A fitted model's guesses for real and hypothetical materials

Formula; Symmetry; Theory; Remark; Result
RbKNi4Co2O12; C2/m; ML-r2SCAN+U; -; formation enthalpy -1.13 eV/atom
interface of Al0.875Ga0.125As with Al0.5625Ga0.4375As0.8125P0.1875 on AlP0.875Sb0.125(001); -; ML-HSE06 + SOC; this method failed a lab check; valence band offset of Al0.875Ga0.125As with respect to Al0.5625Ga0.4375As0.8125P0.1875 -0.07 eV